Neural-network predictions for known or invented materials (not first-principles results):

[ML-r²SCAN+rVV10 with HSE06 band edges] cubic ZnAl2O4(111)/antifluorite Na2Te(110) interface, fit 3: valence offset (film less substrate) = -2.0 eV
[ML-r²SCAN+rVV10 with HSE06 band edges] γ-Sr2GeSe4(100)/hexagonal CdS(11-20) interface: valence offset (film less substrate) = 0.2 eV
[ML-r²SCAN+rVV10 with HSE06 band edges] tetragonal LaCuOSe(102)/cubic KCl(100) interface: valence offset (film less substrate) = 3.8 eV
[ML-r²SCAN+rVV10 with HSE06 band edges] F-43m InP(111)B on P-3m1 PtS2(0001): valence offset (film less substrate) = 0.6 eV
[ML-r²SCAN+rVV10 with HSE06 band edges] trigonal Nd2O2S(0001)/rhombohedral AgScO2(11-20) interface, fit 2 (remark: 4f levels left out): valence offset (film less substrate) = 0.0 eV
[ML-r²SCAN+rVV10 with HSE06 band edges] Ia-3 Pr2O3(110) on F-43m ZnTe(110) (remark: 4f levels left out): valence offset (film less substrate) = -2.0 eV
[ML-r²SCAN+rVV10 with HSE06 band edges] hexagonal MoS2(0001)/orthorhombic Ba3P4(110) interface: valence offset (film less substrate) = -0.7 eV
[ML-r²SCAN+rVV10 with HSE06 band edges] monoclinic Y2SiO5(20-1)/trigonal SrMg2Sb2(0001) interface: valence offset (film less substrate) = -4.1 eV
[ML-r²SCAN+rVV10 with HSE06 band edges] antifluorite Li2O(111)/tetragonal BaTiO3(100) interface: valence offset (film less substrate) = 0.3 eV
[ML-r²SCAN+rVV10 with HSE06 band edges] orthorhombic Sb2Se3(100)/monoclinic Cu2SnS3(010) interface: valence offset (film less substrate) = -0.6 eV
[ML-r²SCAN+rVV10 with HSE06 band edges] defect chalcopyrite ZnIn2Se4(001)/orthorhombic AgCuS(110) interface, fit 2: valence offset (film less substrate) = -0.8 eV
[ML-r²SCAN+rVV10 with HSE06 band edges] orthorhombic PbCl2(001)/orthorhombic Sc2Te3(001) interface: valence offset (film less substrate) = -3.2 eV
[ML-r²SCAN+rVV10 with HSE06 band edges] cubic Pr2O3(110)/orthorhombic GeAsSe(001) interface (remark: 4f levels left out): valence offset (film less substrate) = -0.1 eV
[ML-r²SCAN+rVV10 with HSE06 band edges] hexagonal CdSe(11-20)/cubic CsH(100) interface, fit 3: valence offset (film less substrate) = 0.1 eV
[ML-r²SCAN+rVV10 with HSE06 band edges] I-42m NiSi3P4(100) on P-1 Bi4O7(010): valence offset (film less substrate) = 1.0 eV
[ML-r²SCAN+rVV10 with HSE06 band edges] hexagonal InGaO3(0001)/cubic AlSb(110) interface: valence offset (film less substrate) = -3.3 eV
[ML-r²SCAN+rVV10 with HSE06 band edges] B1 KI(100)/cubic GeTe(110) interface: valence offset (film less substrate) = -1.9 eV
[ML-r²SCAN+rVV10 with HSE06 band edges] β-Ba2TiO4(10-1)/cubic Si(111) interface: valence offset (film less substrate) = -3.5 eV
[ML-r²SCAN+rVV10 with HSE06 band edges] hexagonal MoSe2(0001)/monoclinic In2Ge2O7(110) interface, fit 2: valence offset (film less substrate) = 3.0 eV
[ML-r²SCAN+rVV10 with HSE06 band edges] Fm-3m ThO2(110) on Cmcm Ta3N5(110): valence offset (film less substrate) = -2.1 eV
[ML-r²SCAN+rVV10 with HSE06 band edges] half-Heusler HoNiSb(110)/hexagonal WSe2(0001) interface, fit 2 (remark: 4f levels left out): valence offset (film less substrate) = 0.9 eV
[ML-r²SCAN+rVV10 with HSE06 band edges] F-43m ZnS(110) on I-4 ZnIn2Te4(001), fit 2: valence offset (film less substrate) = -1.3 eV
[ML-r²SCAN+rVV10 with HSE06 band edges] tetragonal InGaAs2(100) [zincblende (110)]/rhombohedral MoS2(0001) interface: valence offset (film less substrate) = 0.6 eV
[ML-r²SCAN+rVV10 with HSE06 band edges] tetragonal HfO2(100)/tetragonal CuInSe2(110) interface: valence offset (film less substrate) = -3.1 eV